ML estimates (not first-principles results)

orthorhombic In5KFr2Te5S8 (Pmna) | ML-r²SCAN+rVV10 | estimated energy gap 1.6 eV
P4/nmm SmSF(001) on Fd-3m Ge(110), fit 2 | ML-r²SCAN+rVV10 with HSE06 band edges (remark: 4f levels left out) | valence band offset E_v(SmSF) − E_v(Ge) -2.4 eV
PbTiO3/KTa0.5Nb0.5O3, coherently strained to (001)-oriented K0.5Ag0.5TaO3 | an ML model of a dielectric-dependent hybrid + SOC (remark: this method failed a lab check) | valence band offset E_v(PbTiO3) − E_v(KTa0.5Nb0.5O3) 1.1 eV
YRh2As (Pmma) | ML-r2SCAN | E_f -0.9 eV per atom
rhombohedral Hf9Al2Sc (R-3m) | ML-r2SCAN | Drude plasma frequency 2.6 eV
cubic ordered Hf0.75Ti0.25B (I-43m) | ML-r2SCAN | estimated energy gap 0.0 eV
trigonal Zr12Ta4In3Si3W2 (P3m1) | ML-r2SCAN | shear modulus of elasticity 63 GPa
monoclinic In6Pd4Ba (C2) | ML-r2SCAN | E_f -0.6 eV per atom
monoclinic Nb2ZrMnO8 (P2), Zr_Nb center, growth conditions most conducive to defect formation | ML-r²SCAN with HSE06 band edges (remark: further charges may be stable) | midgap formation energy -0.4 eV
Nb2Se3 on CdTe(001) | ML-r2SCAN | specific interfacial energy 0.6 J/m²
In0.75Al0.1875Ga0.0625As/AlAsSb (81.25% Sb), coherently strained to (110)-oriented InSb | ML-HSE06 + SOC (remark: this method failed a lab check) | valence band offset E_v(In0.75Al0.1875Ga0.0625As) − E_v(AlAs0.1875Sb0.8125) 0.0 eV
amorphous Tc82Nb18 oxide | ML-r²SCAN with HSE06's shift (remark: a learned potential made the glass; this method failed a lab check) | estimated Tauc gap 3.6 eV
Co (0001)/single-layer PbI2 contact | ML-r²SCAN+rVV10 | unrelaxed work of adhesion 0.6 J/m²
TaAu5Al (P4/mmm) | ML-r2SCAN | bulk modulus B 156 GPa
tetragonal AuIrSnV2Zr (I-4m2) | ML-r2SCAN | E_f -0.4 eV per atom
β-(Al0.375Ga0.625)2O3/β-(Al0.625Ga0.375)2O3, coherently strained to (010)-oriented β-Al0.25Ga1.75O3 | an ML model of a dielectric-dependent hybrid + SOC (remark: this method failed a lab check) | conduction band offset E_c(β-Al1.25Ga0.75O3) − E_c(β-Al0.75Ga1.25O3) 0.5 eV
PbTiO3 (100) [P4mm] with a KCuO2 (010) [Cmcm] overlayer | ML-r²SCAN+rVV10 with HSE06 band edges | valence band offset E_v(KCuO2) − E_v(PbTiO3) -1.1 eV
hexagonal Mg2Sc (P63/mmc), Mg_i migration, path: the easiest | ML-r²SCAN on a learned potential's paths | activation barrier for hopping 0.2 eV
Fd-3m ZrMo2(110) on Fm-3m Al(110) | ML-r²SCAN+rVV10 (remark: this method failed a lab check) | separation work 4.1 J/m²
BaSnO3/SrHfO3, coherently strained to (001)-oriented SrZr0.25Hf0.75O3 | an ML model of a dielectric-dependent hybrid + SOC (remark: this method failed a lab check) | conduction band offset E_c(SrHfO3) − E_c(BaSnO3) 3.3 eV
Y6Ga2C (Fm-3m), (111) surface | ML-r2SCAN | work function Φ 3.5 eV
rhombohedral Ta7Hf3C6(01-12) slab (R-3m) | ML-r2SCAN | work function Φ 3.9 eV
Sr (111)/LaOCl (001) interface | ML-r²SCAN+rVV10 (remark: this method failed a lab check) | ideal work of separation (W_sep) 0.4 J/m²
SiYON glass (26.3 at.% Si, 10.7 at.% Y, 51.7 at.% O and 11.3 at.% N) | ML-r²SCAN+rVV10 (remark: a learned potential made the glass) | formation energy per atom (E_form) -2.9 eV per atom